Predictions of a model fitted to DFT for real and hypothetical materials (not calculations)

At the ML-r²SCAN level, the (10$\bar{1}$0) facet of rhombohedral cadmium palladium telluride (CdPd$_{2}$Te$_{6}$) (space group R$\bar{3}$, no. 148) shows a surface energy σ of 0.30 J/m².
At the ML-r²SCAN level, a (01-12)-oriented Y2ScAlS6 surface (space group R3) shows a surface energy σ of 0.62 J/m².
According to ML-r²SCAN, the (111) facet of cubic Cu$_{3}$Zn intermetallic (space group Fm$\bar{3}$m, no. 225) has a surface energy σ of 1.60 J/m².
At the ML-r2SCAN+rVV10 level, the (001) surface of LiTlVO3(OH) (space group P21) shows a surface energy σ of 0.37 J/m².